{"compound": "RbK3(SeS)(CO3)", "space_group": "P3m1, No. 156", "method": "ML-GW (G0W0 from r²SCAN)", "predicted band gap [eV]": 4.52}
{"compound": "AlTeBr", "space_group": "Pnnm", "method": "ML-HSE06", "predicted band gap [eV]": 3.53}
{"compound": "Sc2SiTe5", "space_group": "C2/m, No. 12", "method": "ML-HSE06", "predicted band gap [eV]": 0.74}
{"compound": "K3Rb2NaBr6", "space_group": "P-3m1, No. 164", "method": "ML-HSE06", "predicted band gap [eV]": 5.41}
{"compound": "Fr4Ag2Bi2PdAu", "space_group": "P-3, No. 147", "method": "ML-HSE06", "predicted band gap [eV]": 0.74}
{"compound": "Zr7Be2Al2IrS16O5", "space_group": "Cc, No. 9", "method": "ML-HSE06", "predicted band gap [eV]": 1.08}
{"compound": "SrNdGaGeO6", "space_group": "P-1, No. 2", "method": "ML-HSE06", "remark": "4f levels left out", "predicted band gap [eV]": 4.61}
{"compound": "NaSc3Se4", "space_group": "R-3m, No. 166", "method": "ML-HSE06", "predicted band gap [eV]": 0.00}